Surrogate-model predictions

Compound	Symmetry	Case	Functional	Remark	Result
3C-carborundum	No. 216	B_C–Cu_i pair	estimated HSE06	-	binding energy Eb (neutral defects, energy released on pairing) 2.79 eV
quartz (silicon(IV) oxide)	No. 154	F_O–Na_i pair	ML-predicted HSE06	-	binding energy Eb ((F_O–Na_i) (q = +2) from F_O (q = +1) + Na_i (q = +1), energy released on pairing) -1.07 eV
monoclinic HfO2	P21/c	interstitial Cu next to interstitial Ni	surrogate HSE06	shallow levels aren't counted	trap level Et − Ev (-2/-3) 5.63 eV
alpha-Al2O3	R-3c	Fe on Al's site next to Zn on Al's site	ML-HSE06	shallow levels aren't counted	trap level Et − Ev (+1/0) 0.95 eV
elemental silicon	No. 227	Va_Si-mediated As_Si diffusion, diamond-cubic, q=-2	ML-r2SCAN	-	migration barrier 1.34 eV
ordered Hf0.5Zr0.5O2	No. 7	Al_Zr–Va_Hf pair, alloy with ordered site occupancy	ML-estimated HSE06	-	binding energy Eb (Fermi level at the host's own trapped hole's level, energy released on pairing) 0.84 eV
ZrO2	P21/c	vanadium migration by the interstitial mechanism, monoclinic, charge +3	estimated r2SCAN	-	migration barrier 2.31 eV
diamond (carbon)	-	defect pair of a substitutional vanadium dopant and a Cu interstitial	ML-estimated HSE06	shallow levels aren't counted	trap level Et − Ev (+2/+1) 0.95 eV
rhombohedral LaAlO3	R-3c	Cl on O's site next to Ti on Al's site	surrogate HSE06	-	binding energy Eb (Fermi level at the conduction band minimum, energy released on pairing) 0.19 eV
h-BN	P63/mmc	interstitial H next to interstitial Na	estimated HSE06	-	binding energy Eb ((H_i–Na_i) (q = 0) from H_i (q = -1) + Na_i (q = +1), energy released on pairing) 1.92 eV
w-aluminium nitride	-	As_N–Cl_N pair	ML-predicted HSE06	-	binding energy Eb ((As_N–Cl_N) (q = +4) from As_N (q = +2) + Cl_N (q = +2), energy released on pairing) -1.32 eV
titanium(IV) oxide	No. 141	Sn_i migration, anatase, q=+2	estimated r2SCAN	-	migration barrier 1.22 eV
germanium	No. 227	Va_Ge-mediated Ga_Ge diffusion, diamond-cubic, q=0	ML-estimated r2SCAN	-	migration barrier 0.88 eV
InGaZnO4	P2/m	Ag on In's site next to P on Zn's site, an ordered alloy	estimated HSE06	-	binding energy Eb ((Ag_In–P_Zn) (q = +2) from Ag_In (q = -1) + P_Zn (q = +3), energy released on pairing) 1.22 eV
wurtzite zinc monoxide	-	Ag_Zn–Sr_Zn pair	ML-HSE06	-	binding energy Eb ((Ag_Zn–Sr_Zn) (q = 0) from Ag_Zn (q = 0) + Sr_Zn (q = 0), energy released on pairing) 0.1 eV
zinc-blende indium monophosphide	-	As_In–As_In pair	ML-HSE06	-	binding energy Eb ((As_In–As_In) (q = +2) from As_In (q = +1) + As_In (q = +1), energy released on pairing) 0.34 eV